{"compound": "Cu1 Hf1 S4 Ti1", "space_group": "Imma, no. 74", "method": "ML-r²SCAN, quasi-harmonic to first order", "αV/3 at 300 K (r2SCAN) [10⁻⁶/K]": 9.9}
{"compound": "amorphous Se-Ge-Zn (40 at.% Ge and 9 at.% Zn, balance Se)", "method": "ML-r2SCAN", "remark": "a learned potential made the glass", "low-frequency dielectric constant": 18.4}
{"compound": "bilayer LuTe3", "method": "ML-r²SCAN+rVV10", "remark": "this method failed a lab check", "work of adhesion [J/m²]": 0.391}
{"compound": "film of Pnma Ca2GeO4 (101) on Cmcm CaSO4 (010)", "method": "ML-r²SCAN+rVV10", "remark": "this method failed a lab check", "interfacial work of separation [J/m²]": 0.84}
{"compound": "As2 In6 Se9 Si1 Zn1", "space_group": "P3m1, no. 156", "method": "ML-r²SCAN+rVV10", "hole eff. mass [m0]": 1.36}
{"compound": "Fe1 Hf3 O1", "space_group": "C2/m, no. 12", "method": "ML-r2SCAN", "ΔEf [eV per atom]": -1.12}
{"compound": "Pm-3n V3Sn(110) on P4bm Ba2TiSi2O8(100)", "method": "ML-r²SCAN+rVV10 with HSE06 band edges", "remark": "this method failed a lab check", "electron barrier height [eV]": 1.02}
{"compound": "O8 Sb2 Te3", "space_group": "P21, no. 4", "method": "ML-r²SCAN+U and PBEsol+U", "total (electronic + ionic) dielectric constant": 18.6}
{"compound": "amorphous Si-As-Sb (23 at.% As and 10 at.% Sb, balance Si)", "method": "ML-r²SCAN+D3", "remark": "a learned potential made the glass", "predicted energy gap excluding band tails [eV]": 1.57}
{"compound": "Cd4 S3 Se1", "space_group": "Pmn21, no. 31", "system": "Ga_i center", "method": "an ML model of the study of a defect (r²SCAN, against HSE06's band edges)", "remark": "further charges may be stable", "E_form (mid-gap Fermi level, growth conditions favoring the defect) [eV]": 1.06}
{"compound": "PbSnO3/Ba0.5Pb0.5TiO3 heterostructure, pseudomorphic on KTaO3(001)", "method": "an ML model of a dielectric-dependent hybrid+SOC", "remark": "this method failed a lab check", "conduction band offset of the second layer with respect to the first layer [eV]": -0.25}
{"compound": "Pd5 Rh1 Se12 (201)", "space_group": "C2/m, no. 12", "method": "ML-r2SCAN", "surface energy γ [J/m²]": 0.41}